Ta3Sc6Mg4Hf19N29 (space group R-3m)
functional: ML-DFT (r2SCAN)
incompressibility: 252 GPa

SnNa3RbO4 (space group I41/a)
functional: ML-DFT (r2SCAN)
incompressibility: 49 GPa